Estimates for ideal, clean interfaces

With estimated r2SCAN+rVV10, we obtain for YB-terminated YB2(11−21) covered by Pt(111) (remark: this method has passed no lab check, and failed one on pairs that react) a work of separation of 4.55 J/m2.